Q: What does ML-DFT (r2SCAN) give for Co4NiTl5 (P4/mmm)?
A: The magnetisation is 0.246 T.

Q: What does ML-hybrid DFT (HSE06) give for orthorhombic Pb4OF6 (P212121, no. 19)?
A: The magnetic moment is 0.000 μB per atom.

Q: What does ML-DFT (r2SCAN) give for rhombohedral ZnSn2TePd6Au4 (R3m, no. 160)?
A: The lowest plasma frequency is 3.48 eV.

Task: estimate the ML-r2SCAN+rVV10 result for orthorhombic K4EuSb2S8 (Ibam, no. 72).
Answer: volume 28.3 Å³ per atom